Machine-learning estimates, not calculations

At the ML-HSE06 hybrid DFT level, Ti on In's site next to interstitial N in bixbyite In2O3 (Ia-3) shows a pair binding energy (Ti(In)⁺ + Nᵢ²⁺ -> (Ti(In)-Nᵢ)³⁺, energy released on pairing) of -0.39 eV.
According to estimated HSE06 hybrid DFT, a phosphorus–hafnium defect pair (P(Sn)–Hf(Sn)) in romarchite (tin monoxide) has a pair binding energy (Hf(Sn)⁰ + P(Sn)⁺ -> (Hf(Sn)-P(Sn))⁺, energy released on pairing) of 0.19 eV.